Estimated by a model fitted to DFT

film of tetragonal Ti4O5 (101) on monoclinic SrBi2O4 (100) by ML-r2SCAN+rVV10 (remark: this method failed a lab check: work of separation) => work of interfacial separation 1.78 J m⁻²